Machine-learning estimates, not calculations

cubic TiRu(100) on a tetragonal NbRu(101) substrate by ML-predicted r2SCAN+rVV10 -> ideal work of separation 5.13 J/m^2
Pbam Ru5Si3(110) on P63/mcm Zr5Si3(10-10) by ML-predicted r2SCAN+rVV10 -> ideal work of separation 4.54 J/m^2
hexagonal Ti2AlN(0001) on a cubic VN(100) substrate by ML-predicted r2SCAN+rVV10 -> ideal work of separation 4.39 J/m^2
cubic YH2(111) on an orthorhombic Hf3AlN(010) substrate by ML-predicted r2SCAN+rVV10 -> ideal work of separation 2.31 J/m^2